At the ML-HSE06 + spin-orbit coupling level, the In$_{0.1875}$Ga$_{0.8125}$As/In$_{0.125}$Ga$_{0.875}$As$_{0.4375}$Sb$_{0.5625}$ heterojunction, strained to ZnTe (110) (remark: this method failed a lab check) shows a band offset VBM(In$_{0.1875}$Ga$_{0.8125}$As) − VBM(In$_{0.125}$Ga$_{0.875}$As$_{0.4375}$Sb$_{0.5625}$) of -0.25 eV.
At the ML-PBE0 level, Cs2Rb3KTa2O8 (R3) (remark: without LO-TO splitting) shows a highest Γ-point phonon frequency of 859 1/cm.
According to ML-r²SCAN+rVV10, amorphous As5Se89S6 (remark: a learned potential made the glass) has a ρ of 4.08 g/cm3.
According to ML-DFT (r2SCAN), La2LuB3N6 (P-1) has an incompressibility of 141 GPa.
According to ML-DFT (r2SCAN), orthorhombic KS$_{4}$SiSr$_{4}$ (121) (Pban, orthorhombic) has a surface energy per unit area of 0.43 J/m^2.
At the ML-DFT (r2SCAN) level, Sc$_{3}$Ir on an Al$_{2}$O$_{3}$ substrate (remark: a learned potential made the glass) shows an unrelaxed W$_{ad}$ of 3.46 J/m^2.
According to ML-DFT (r2SCAN), LuW on amorphous ZrO2 (remark: a learned potential made the glass) has an unrelaxed W$_{ad}$ of 4.16 J/m^2.
According to ML-hybrid DFT (HSE06), rhombohedral Al$_{3}$B$_{4}$O$_{12}$Sb (R32, rhombohedral) has a high-frequency dielectric constant ε$_{∞}$ of 3.39.
According to ML-r²SCAN+rVV10, TiN(001) on LiGaO2(010) (β-NaFeO2 structure) (remark: this method failed a lab check) has a work of interfacial separation per unit area of 1.43 J/m^2.
According to ML-DFT (r2SCAN), tetragonal GaTa$_{5}$TeW$_{17}$ (100) (I4mm, tetragonal) has a surface energy per unit area of 2.62 J/m^2.
According to ML-hybrid DFT (HSE06), amorphous Sb97Y3 oxynitride with 6% N (remark: a learned potential made the glass) has an estimated electronic band gap taking tail states into account of 2.94 eV.
At the ML-DFT (r2SCAN) level, YPt3 on SiGe(110) shows an interfacial energy σ of -0.34 J/m^2.
According to ML-DFT (r2SCAN), orthorhombic Rh$_{2}$SrY$_{5}$ (Immm, orthorhombic) has an incompressibility of 43.3 GPa.
At the ML-r²SCAN+rVV10 level, an Ia$\bar{3}$ Lu$_{2}$O$_{3}$ (110)/Pca2$_{1}$ ZrO$_{2}$ (210) stack (remark: this method failed a lab check) shows an interface separation energy of 2.96 J/m^2.
At the ML-r²SCAN+rVV10 with HSE06 band edges level, a F dopant on a Se site in hexagonal WSeS (tungsten sulfoselenide) (P$\bar{6}$m2, hexagonal) (in the growth that favours it most) (remark: further charges may be stable) shows an energy of defect formation with the Fermi level at the gap centre of 1.30 eV.
At the ML-hybrid DFT (HSE06) level, triclinic Mg$_{7}$MnMo$_{16}$Te$_{56}$ (P1, triclinic) shows an estimated energy band gap of 0.25 eV.
At the ML-r²SCAN with HSE06 band edges level, the Te vacancy in monoclinic MgO$_{5}$Te$_{2}$ (P2$_{1}$/c, monoclinic) (remark: further charges may be stable) shows a charge-state transition level (0/-) referenced to the VBM of 1.77 eV.
According to ML-r²SCAN+U, the (011) face of LiZnVO₄ (lithium zinc vanadate) (Cmcm) has a surface energy per unit area of 0.67 J/m^2.
At the ML-r²SCAN+rVV10 level, orthorhombic Ca$_{3}$CuGaRhSn$_{3}$ (Pmmm, orthorhombic) shows a plasma energy ħω_p of 3.64 eV.
According to ML-r²SCAN+rVV10, the (010) face of orthorhombic K$_{2}$ZrO$_{3}$ (potassium zirconate) (Cmce, orthorhombic) has an ionization potential of 4.10 eV.
At the ML-DFT (r2SCAN) level, monoclinic O$_{6}$SbTaTi (C2, monoclinic) shows an electronic part of the relative permittivity at the r²SCAN level of 5.53.
At the ML-hybrid DFT (HSE06) level, a Sr dopant on an Ag site in tetragonal AgInMg$_{2}$S$_{4}$ (I$\bar{4}$2m, tetragonal) (remark: further charges may be stable) shows a charge-state transition level (+/0) referenced to the VBM of 2.76 eV.
According to an ML model of the study of a defect (r²SCAN+rVV10, against HSE06's band edges), F at an interstitial site in trigonal As$_{2}$Bi$_{4}$S$_{3}$ (P$\bar{3}$m1, trigonal) (remark: further charges may be stable) has a defect formation energy at mid-gap under the most favorable growth conditions of 0.52 eV.
According to ML-r²SCAN+rVV10, tetragonal Ag$_{2}$Li$_{2}$Mn$_{3}$Te$_{8}$ (P4/mmm, tetragonal) has an incompressibility of 44.4 GPa.
According to ML-r²SCAN, quasi-harmonic to first order, monoclinic Ga$_{2}$InO$_{9}$Y$_{3}$ (P2/m, monoclinic) has a direction-averaged linear expansion coefficient α$_{L}$(300 K) computed with the r2SCAN functional of 6.8 ppm/K.
At the ML-r²SCAN+rVV10 level, Tl(0001) on N-ended Ta2N(11−21) (ε-Fe2N structure) (remark: this method failed a lab check) shows a work of interfacial separation per unit area of 1.00 J/m^2.
According to ML-PBEsol + spin-orbit coupling, tetragonal BiMn$_{10}$PbSi$_{2}$ (P4/n, tetragonal) has a ρ(300 K) of 132 μΩ-cm.
At the ML-DFT (r2SCAN) level, hexagonal AsPt$_{2}$Te (0001) (P$\bar{6}$m2, hexagonal) shows a workfunction of 4.71 eV.
According to ML-DFT (r2SCAN), the (110) surface of La2Cu8AgRh2 (Cmce) has a workfunction of 3.53 eV.
At the ML-r²SCAN+rVV10 level, a F$\bar{4}$3m TiNiSn (100)/Pnnm RuSb$_{2}$ (010) stack, fit 3 (remark: this method failed a lab check) shows an interface separation energy of 2.20 J/m^2.
At the ML-DFT (r2SCAN) level, ZrVC (Imma) shows an incompressibility of 176 GPa.
According to ML-DFT (r2SCAN), MnAl₄BMo₃ (P4/mcc) has an estimated energy band gap of 0.00 eV.